melt-quenched amorphous 62ZrO<sub>2</sub>-38ZnO (mol%); ML-r2SCAN+rVV10 (remark: a learned potential made the glass); material density: 5.55 g/cm³
CuTe(001) [Pmmn]/BiGaO<sub>3</sub>(100) [Pcca], coincidence cell 3; ML-r2SCAN+rVV10 with HSE06 band edges (remark: this method failed a lab check); E<sub>c</sub> − E<sub>F</sub> at the interface: 1.37 eV
O<sub>3</sub>Sn<sub>2</sub> [R-3], Cl at the O position, at the defect's most favorable μ limit; ML-r2SCAN+rVV10 with HSE06 band edges (remark: further charges may be stable); formation energy (E<sub>F</sub> = E<sub>g</sub>/2): 1.56 eV
Al<sub>7</sub>InN<sub>8</sub> [Cm], Mg at the In position; ML-HSE06 (remark: further charges may be stable); ε(0/−1) − E<sub>v</sub>: 0.63 eV
Co<sub>2</sub>PtV<sub>2</sub> [P4/mbm]; ML-r2SCAN; G: 118 GPa
β-(Al<sub>x</sub>Ga<sub>1−x</sub>)<sub>2</sub>O<sub>3</sub> (x = 0.375)/β-(In<sub>x</sub>Ga<sub>1−x</sub>)<sub>2</sub>O<sub>3</sub> (x = 0.125) heterojunction, strained to β-Al<sub>0.5</sub>In<sub>0.5</sub>GaO<sub>3</sub> (001); an ML model of a dielectric-dependent hybrid with spin–orbit coupling (remark: this method failed a lab check); valence band offset ΔE<sub>v</sub> (positive if lower in β-In<sub>0.25</sub>Ga<sub>1.75</sub>O<sub>3</sub>): 0.01 eV
melt-quenched amorphous 36.1B<sub>2</sub>O<sub>3</sub>-50.3HfO<sub>2</sub>-13.6TiO<sub>2</sub> (mol%); ML-r2SCAN+rVV10 (remark: a learned potential made the glass); E: 86 GPa
MoO<sub>6</sub>Sc<sub>2</sub> [I-42d]; ML-r2SCAN; ε<sub>∞</sub> (r2SCAN): 4.38
La<sub>8</sub>Na<sub>4</sub>OTe<sub>15</sub>Th [P2<sub>1</sub>]; ML-r2SCAN; static dielectric constant ε<sub>0</sub>: 18.2
AsIn<sub>3</sub>Se<sub>6</sub> [P-1]; ML-r2SCAN; ε<sub>∞</sub> (r2SCAN): 8.5
Cu(110)/1L-MoS<sub>2</sub> contact; ML-r2SCAN+rVV10; energy per unit area to separate the interface into unrelaxed slabs: 1.13 J m-2
AsInOSr [P6<sub>3</sub>mc]; ML-r2SCAN; high-frequency relative permittivity: 7.00
KTa<sub>x</sub>Nb<sub>1−x</sub>O<sub>3</sub> (x = 0.75)/BaSnO<sub>3</sub> heterojunction, strained to K<sub>0.5</sub>Ag<sub>0.5</sub>Ta<sub>0.75</sub>Sb<sub>0.25</sub>O<sub>3</sub> (001); an ML model of a dielectric-dependent hybrid with spin–orbit coupling (remark: this method failed a lab check); valence band offset ΔE<sub>v</sub> (positive if lower in BaSnO<sub>3</sub>): 0.38 eV
melt-quenched amorphous Ga<sub>18</sub>Te<sub>82</sub>; ML-HSE06 (remark: a learned potential made the glass); predicted band gap E<sub>g</sub> excluding band-tail states: 1.23 eV
TiAl(101) on top of Li<sub>2</sub>SiO<sub>3</sub>(100); ML-r2SCAN+rVV10 with HSE06 band edges; E<sub>c</sub> − E<sub>F</sub> at the interface: 2.36 eV
As<sub>8</sub>Ga<sub>6</sub>O<sub>55</sub>Zr<sub>9</sub> [R32], native Ga interstitial, at the defect's most favorable μ limit; ML-r2SCAN with HSE06 band edges (remark: further charges may be stable); formation energy (E<sub>F</sub> = E<sub>g</sub>/2): 2.69 eV
In<sub>2</sub>O<sub>11</sub>P<sub>3</sub> [P-1]; ML-r2SCAN+U; electron band mass: 10.6 m0
B<sub>36</sub>Mg<sub>3</sub>Si<sub>8</sub> [P3]; ML-r2SCAN (remark: without LO-TO splitting); highest-frequency Γ mode without LO–TO splitting: 1043 1/cm
Pt<sub>2</sub>Ga<sub>3</sub> on an AlGaSb<sub>2</sub>(001) substrate; ML-r2SCAN; interfacial energy σ: 0.47 J m-2
amorphous Si89Al11 oxynitride with 40% N; ML-r2SCAN+rVV10 (remark: a learned potential made the glass); material density: 2.70 g/cm³
(110)-oriented Ga<sub>7</sub>Pb surface [P-43m]; ML-LDA; specific surface energy: 0.63 J m-2
ScCu on a diamond(100) substrate; ML-r2SCAN; interfacial energy σ: 2.28 J m-2
amorphous Si54Al21Ti13Zr12 oxide; ML-r2SCAN (remark: a learned potential made the glass); DC dielectric constant: 6.88
TiMo2O5(PO4)2 [P21]; ML-r2SCAN+U; bulk modulus B<sub>0</sub>: 55 GPa